Estimated by a model fitted to DFT

estimated r²SCAN+rVV10 gives the B2 YAg(111)/cubic KCl(100) interface (remark: this method failed a lab check: work of separation) an ideal work of separation of 0.6 J m⁻².